Estimated by a model fitted to DFT

[surrogate r2SCAN+rVV10] Cmcm SrSn(010) on R-3c Ga2O3(10-11) (remark: this method failed a lab check: work of separation): work of separation (WoS) = 1.4 J m-2
[surrogate r2SCAN+rVV10] P6/mmm AlB2(10-12) on F-43m NiMnSb(111): work of separation (WoS) = 3.1 J m-2
[surrogate r2SCAN+rVV10] Ti3Al(10-10)/KAuO2(010) stack (remark: this method failed a lab check: work of separation): work of separation (WoS) = 0.4 J m-2
[surrogate r2SCAN+rVV10] Ti3Al(0001)/Li2S(110) stack (remark: this method failed a lab check: work of separation): work of separation (WoS) = 1.3 J m-2
[surrogate r2SCAN+rVV10] Nb3Sn(110)/TiSi2(021) (Cmcm) stack: work of separation (WoS) = 4.4 J m-2
[surrogate r2SCAN+rVV10] P4/nmm ZrSiSe(001) on Pm-3m PdCu3(100): work of separation (WoS) = 1.5 J m-2
[surrogate r2SCAN+rVV10] Tm(10-10)/P(010) stack (remark: this method failed a lab check: work of separation): work of separation (WoS) = 2.5 J m-2
[surrogate r2SCAN+rVV10] P63/mmc Nb2AlC(10-10) on Fm-3m RbCl(100) (remark: this method failed a lab check: work of separation): work of separation (WoS) = 0.4 J m-2
[surrogate r2SCAN+rVV10] NiGe(101)/AlP(111)A stack (remark: this method failed a lab check: work of separation): work of separation (WoS) = 1.7 J m-2
[surrogate r2SCAN+rVV10] Pm-3m Sc3InN(111) on Im-3m Ta(100): work of separation (WoS) = 3.1 J m-2
[surrogate r2SCAN+rVV10] InTe(100)/TcP3(100) stack (remark: this method failed a lab check: work of separation): work of separation (WoS) = 0.9 J m-2
[surrogate r2SCAN+rVV10] La(001) coating on ZnF2(110) (remark: this method failed a lab check: a work of adhesion's change between two substrates): interfacial cleavage energy = 2.3 J m-2
[surrogate r2SCAN+rVV10] hexagonal Co(10-11)/Sb2Te(0001) stack: work of separation (WoS) = 1.6 J m-2
[surrogate r2SCAN+rVV10] Y3Ge5(001)/V2B3(010) stack: work of separation (WoS) = 4.4 J m-2
[surrogate r2SCAN+rVV10] PtGe2(110)/Ni3Se2(10-11) stack: work of separation (WoS) = 1.3 J m-2
[surrogate r2SCAN+rVV10] CdCl2(0001)/AlF3(11-20) stack: work of separation (WoS) = 0.1 J m-2
[surrogate r2SCAN+rVV10] Be(0001) coating on Ti2N(110) (remark: this method has passed no lab check, and failed one on pairs that react): interfacial cleavage energy = 3.1 J m-2
[surrogate r2SCAN+rVV10] B13C2(01-12)/Al4C3(0001) stack (remark: this method failed a lab check: work of separation): work of separation (WoS) = 2.2 J m-2
[surrogate r2SCAN+rVV10] P63/mmc Ti2InN(0001) on Pm-3m PrB6(111): work of separation (WoS) = 4.1 J m-2
[surrogate r2SCAN+rVV10] YbHg(110)/CaAg(001) stack: work of separation (WoS) = 1.5 J m-2
[surrogate r2SCAN+rVV10] I-42m Cu2HgSiTe4(110) on R-3m RbDyS2(10-14): work of separation (WoS) = 0.5 J m-2
[surrogate r2SCAN+rVV10] Ti2C(100)/FeAl3Si2(001) stack: work of separation (WoS) = 3.6 J m-2
[surrogate r2SCAN+rVV10] Pm-3m VTc(110) on F-43m InP(110) (remark: this method failed a lab check: work of separation): work of separation (WoS) = 3 J m-2
[surrogate r2SCAN+rVV10] Mo(110)/PdSb2(110) stack: work of separation (WoS) = 3.3 J m-2